Ge/SiGe (Ge content 96.875%) heterostructure, coherently strained to (001)-oriented Si0.875Ge0.125 by ML-HSE06 + spin-orbit coupling (remark: this method failed a lab check) → valence band lineup (Ge measured from Si0.03125Ge0.96875) 0.04 eV
H-terminated diamond(111)/TaRh3 interface by ML-r²SCAN → specific interface energy γi 1.39 J m⁻²